Estimates, from a fitted model

For each compound: ML-estimated incompressibility [GPa]; ML-estimated volume per atom [Å³]; ML-estimated thermal conductivity k [W/(cm K)]
Fe8TaPr3 = 100 16.6 0.072
ZnIn2 = 51 22 0.93
SrMg2Se2O6F6 = 44 13.5 0.0156
Rb4Cd2Co3H6O10 = 43 13.5 0.0147
MnS5Ir2 = 110 17.3 0.065
YCl3O12 = 33 13.5 0.0220
NaH0.36F0.64 = 37 13.3 0.055
NdMnAsO0.97F0.03 = 74 18.4 0.0469
W0.88Mo0.12C = 390 10.4 0.88
NbHfAs = 160 17.8 0.120
In4YP12 = 65 21 0.0241
Ba3In2Se6 = 35 31 0.0059
Ca2Mn3LiO8 = 130 10.7 0.0282
Ir2Gd2Se7 = 80 22 0.0256
Ni4Sb8.37Sn3.63 = 75 23 0.224
Cr4MnNa6O16 = 43 13.7 0.0182
ordered Ag6Se0.5Te4.5Si = 40 26 0.00229
EuSe0.8S0.2 (Fm-3m, No. 225) = 52 29 0.0238
Mg3Nd2Si3O12 = 130 11.6 0.0287
InTiScC = 120 16.0 0.275
WSrDyNaO6 = 120 13.3 0.0171
Al3Sc6ErTeF28 = 74 15.3 0.0348
Hg0.2Fe0.8Te0.92 = 31 24 0.0183
NaCaCd2F7 = 73 13.3 0.0135
Sn3In4 = 42 28 0.196
Na4Cl2O = 30 19.6 0.0223
CRu2O6 = 160 10.5 0.108
ZnW0.5Mo0.5O4 = 100 12.6 0.0211
FeTiTaSe6 = 43 21 0.0250
RuMgNa2Cl7 = 23 23 0.0112
SrGe3Rh = 80 20 0.191
NiBr2O6 = 32 14.0 0.0298